ML estimates for real and hypothetical materials (not calculations)

- tetragonal Mn5ZnS (#123): ML-DFT (r2SCAN) predicted bandgap energy 0.0 eV
- tetragonal La2RuAgN (#123): ML-DFT (r2SCAN) predicted bandgap energy 0.0 eV
- hexagonal Ba5LaIn3Ni2 (#187): ML-DFT (r2SCAN) predicted bandgap energy 0.0 eV
- tetragonal ZnGa2SnP4 (#111): ML-DFT (r2SCAN) predicted bandgap energy 1.2 eV
- cubic Ca3In2Ge3Se9O3 (#230): ML-DFT (r2SCAN) predicted bandgap energy 1.5 eV
- La10Mg12SbPt (I-4m2): ML-DFT (r2SCAN) predicted bandgap energy 0.0 eV
- triclinic TlCaMnCl6 (#1): ML-r²SCAN+U+rVV10 predicted bandgap energy 0.6 eV
- cubic CsHf2Nb3O12 (#198): ML-DFT (r2SCAN) predicted bandgap energy 4.3 eV